Machine-learning estimates, not calculations

Li migration by the vacancy mechanism in BAs (F-43m) (zinc-blende, on B's site, paired with a vacancy of B, charge +1) was studied in ML-HSE06, where its migration barrier equals 3.04 eV.
Hf on Ga's site next to interstitial vanadium (V, which isn't a vacancy) in InGaZnO4 (P2/m) (an ordered alloy) was studied in surrogate HSE06, where its binding energy ((Hf_Ga-vanadiumᵢ)³⁺ formed from Hf_Ga⁺ + vanadiumᵢ²⁺, positive means attraction) equals -0.55 eV.
The (Beᵢ–Ta_Zn) defect complex in B4 zinc(II) oxide was studied in ML-predicted HSE06 (remark: shallow levels aren't counted), where its transition level ε(3+/4+) measured from the VBM equals 1.5 eV.
Within ML-HSE06, the (Be_Si–Au_Si) defect complex in 4H-carborundum (remark: shallow levels aren't counted) is found to have a transition level ε(4−/3−) measured down from the CBM of 0.4 eV.